Estimated by a model fitted to DFT

| Compound | Theory | Remark | W_sep [J m⁻²] |
|---|---|---|---|
| MoSi2 (101)/Rh (110) interface | estimated r2SCAN+rVV10 | - | 5.38 |
| R3c Ag3AsS3(11-20) on Fd-3m Ge(100) | estimated r2SCAN+rVV10 | - | 1.14 |
| RuO2 (110)/MgF2 (100) interface | estimated r2SCAN+rVV10 | this method failed a lab check: work of separation | 0.57 |
| Ni(111) on BeAl2O4(101) (olivine structure) | estimated r2SCAN+rVV10 | this method failed a lab check: a work of adhesion's change between two substrates | 1.43 |
| Cu3Au(111) on Li3PO4(110) (lithiophosphate structure) | estimated r2SCAN+rVV10 | this method failed a lab check: a work of adhesion's change between two substrates | 0.57 |
| P63/mmc Ta4AlC3(0001) on R-3m B13C2(01-15) | estimated r2SCAN+rVV10 | - | 4.47 |
| Ho2O2Se (01-11)/cubic C (100) interface | estimated r2SCAN+rVV10 | - | 1.98 |
| TiSi (001)/CdZnTe2 (100) [zincblende (110)] interface | estimated r2SCAN+rVV10 | this method failed a lab check: work of separation | 1.31 |
| HfB12 (110)/Si2N2O (110) interface | estimated r2SCAN+rVV10 | this method failed a lab check: work of separation | 2.79 |
| P63/mmc Ru(0001) on Pnma Ca2Si(001) | estimated r2SCAN+rVV10 | this method failed a lab check: work of separation | 2.52 |
| Fm-3m Co(111) on Fm-3m CaF2(110) | estimated r2SCAN+rVV10 | this method failed a lab check: work of separation | 0.59 |
| Pt3Ge (101)/Pm (0001) interface | estimated r2SCAN+rVV10 | - | 3.93 |
| Li2S (110)/HgCdO2 (11-1) interface | estimated r2SCAN+rVV10 | - | 0.86 |
| Co2MnSi (110)/Ni (100) interface | estimated r2SCAN+rVV10 | - | 4.39 |
| BaAg2 (011)/InPO4 (001) interface | estimated r2SCAN+rVV10 | this method failed a lab check: work of separation | 2.6 |
| Pm-3m Ni3Si(100) on Pm-3m TbZn(110) | estimated r2SCAN+rVV10 | - | 3.82 |